Surrogate-model predictions

hexagonal HfB₂ (0001)/cubic ScPt₃ (111) junction / ML-estimated r2SCAN+rVV10 / separation work: 5.1 J m⁻²
hexagonal Ti₂AlC (0001)/monoclinic Sc₂Si₂O₇ (110) junction / ML-estimated r2SCAN+rVV10 (remark: this method failed a lab check: work of separation) / separation work: 2.04 J m⁻²